Surrogate-model predictions

| compound | functional | remark | work of separation [J/m2] |
|---|---|---|---|
| Pb(001) on TaB(101) (CrB structure) | estimated r²SCAN+rVV10 | this method has passed no lab check, and failed one on pairs that react | 1.87 |
| ThRh3(100)/TaAs(103) junction | estimated r²SCAN+rVV10 | - | 3.88 |